Values estimated by a neural network for real and hypothetical materials (not first-principles results)

Ga2AsSb (110)–RhO2 interface by ML-DFT-r2SCAN => interface energy -3.1 J/m²
Y2C on AlGaN2(0001) by ML-DFT-r2SCAN => interface energy -1.0 J/m²
6H-SiC (000-1)–Na interface by ML-DFT-r2SCAN => interface energy 2.0 J/m²
Si (100)–HfNi2Si2 interface by ML-DFT-r2SCAN => interface energy 1.3 J/m²
AlGaAs2 (110)–CuAl interface by ML-DFT-r2SCAN => interface energy 1.1 J/m²
6H-SiC (000-1)–Pt7Cu interface by ML-DFT-r2SCAN => interface energy -0.7 J/m²
Si (100)–Pt2Ge interface by ML-DFT-r2SCAN => interface energy -0.6 J/m²
WNi4 on 4H-SiC(0001) by ML-DFT-r2SCAN => interface energy 1.3 J/m²
Ge (111)–Ca2N interface by ML-DFT-r2SCAN => interface energy -0.1 J/m²
ZnSe (110)–NbB2 interface by ML-DFT-r2SCAN => interface energy 1.2 J/m²
F-terminated diamond (100)–LaPt5 interface by ML-DFT-r2SCAN => interface energy -2.6 J/m²
CdZnTe2 (001)–MoB interface by ML-DFT-r2SCAN => interface energy 1.9 J/m²
AuIn2 on GaN(0001) by ML-DFT-r2SCAN => interface energy 1.6 J/m²
AlGaSb2 (001)–Zr2Ag interface by ML-DFT-r2SCAN => interface energy -0.3 J/m²
GaAs (100)–CoSn2 interface by ML-DFT-r2SCAN => interface energy 0.7 J/m²
InGaP2 (110)–CoGa interface by ML-DFT-r2SCAN => interface energy 0.8 J/m²
AlN (0001)–NiAs interface by ML-DFT-r2SCAN => interface energy 2.0 J/m²
ZrB12 on InAlAs2(110) by ML-DFT-r2SCAN => interface energy 1.6 J/m²
Ga2AsSb (110)–Ta3B4 interface by ML-DFT-r2SCAN => interface energy 1.6 J/m²
InGaP2 (110)–PtGa2 interface by ML-DFT-r2SCAN => interface energy 0.8 J/m²
diamond (100)–Zr3Au interface by ML-DFT-r2SCAN => interface energy 2.9 J/m²
diamond (111)–Ti2AlC interface by ML-DFT-r2SCAN => interface energy 0.9 J/m²
TiS on O-terminated diamond(110) by ML-DFT-r2SCAN => interface energy -3.9 J/m²
Cd2SeTe (001)–Au2Bi interface by ML-DFT-r2SCAN => interface energy 0.4 J/m²
V4As3 on Si(111), with segregated Ag by ML-DFT-r2SCAN => interface energy 1.1 J/m²
β-Ga2O3 (100)–BaSi interface by ML-DFT-r2SCAN => interface energy -2.6 J/m²
3C-SiC (100)–LaZn4 interface by ML-DFT-r2SCAN => interface energy 1.8 J/m²
ZrW2 on In2AsP(001) by ML-DFT-r2SCAN => interface energy -0.1 J/m²
4H-SiC (0001)–BaSi6 interface by ML-DFT-r2SCAN => interface energy 1.2 J/m²
Pt2Si on α-Ga2O3(0001) by ML-DFT-r2SCAN => interface energy 0.4 J/m²
AlN (000-1)–NbRh3 interface by ML-DFT-r2SCAN => interface energy 2.3 J/m²
YTe on BeTe(110) by ML-DFT-r2SCAN => interface energy -0.4 J/m²